Machine-learning estimates, not calculations

formula, theory, remark, interfacial work of separation [J/m²]
K2SiF6 (111) on a NaCl (100) substrate, ML-estimated r²SCAN+rVV10, -, 0.21
R-3m MgAl2Se4(0001) on R3m InSe(0001), ML-estimated r²SCAN+rVV10, -, 0.25
Pt (110) on a TmIn3 (100) substrate, ML-estimated r²SCAN+rVV10, -, 4.18
Bi (0001)/Pt-terminated PtCoO2 (0001) (delafossite type) stack, ML-estimated r²SCAN+rVV10, "this method has passed no lab check, and failed one on pairs that react", 2.77
Co2AlSi2 (0001) on a Ti2AlN (0001) substrate, ML-estimated r²SCAN+rVV10, -, 4.49
Mo3Ga (111) on a LaOF (101) substrate, ML-estimated r²SCAN+rVV10, this method failed a lab check: work of separation, 1.96
InSb (100) on a CaS (100) substrate, ML-estimated r²SCAN+rVV10, -, 0.43
In (101) on a ScBO3 (10-14) substrate, ML-estimated r²SCAN+rVV10, this method failed a lab check: work of separation, 0.41
PtSb (10-10) on an AuBr (001) substrate, ML-estimated r²SCAN+rVV10, this method failed a lab check: work of separation, 0.3
Pm-3m Sr3SnO(110) on P-62m TaN(10-11), ML-estimated r²SCAN+rVV10, -, 1.18
TaNi3 (001) on a Cu (111) substrate, ML-estimated r²SCAN+rVV10, -, 4.1
TiB2 (0001) on a ZnCN2 (110) substrate, ML-estimated r²SCAN+rVV10, this method failed a lab check: work of separation, 2.54
Ni3Si (111) on an AuSn (10-10) substrate, ML-estimated r²SCAN+rVV10, -, 2.14
Ag3Sn (001) on a Ba3V2O8 (0001) substrate, ML-estimated r²SCAN+rVV10, this method failed a lab check: work of separation, 0.55
Pm-3m TmAu(111) on I-4 Ni3P(110), ML-estimated r²SCAN+rVV10, -, 2.77
Sb (0001)/CaZrO3 (001) (orthorhombic perovskite type) stack, ML-estimated r²SCAN+rVV10, this method failed a lab check: a work of adhesion's change between two substrates, 0.36
Rh (111)/OsB2 (110) (ruthenium diboride type) stack, ML-estimated r²SCAN+rVV10, "this method has passed no lab check, and failed one on pairs that react", 4.52
BaAg5 (10-10) on a TaSb2 (20-1) substrate, ML-estimated r²SCAN+rVV10, -, 1.64
Ga2Te5 (101) on a Cu2SnS3 (010) substrate, ML-estimated r²SCAN+rVV10, -, 0.89
Al (111)/YF3 (001) (β-YF3 type) stack, ML-estimated r²SCAN+rVV10, this method failed a lab check: a work of adhesion's change between two substrates, 0.58
PtTe2 (0001) on a CrO2 (110) substrate, ML-estimated r²SCAN+rVV10, -, 0.68
Tc (0001) on a K2Pt (111) substrate, ML-estimated r²SCAN+rVV10, this method failed a lab check: work of separation, 0.71
Zr2Ni (101) on a Sr2Ru3O10 (100) substrate, ML-estimated r²SCAN+rVV10, -, 4.49
I4/m Ti5Se4(100) on P-62m Pd2Ge(10-10), ML-estimated r²SCAN+rVV10, -, 1.31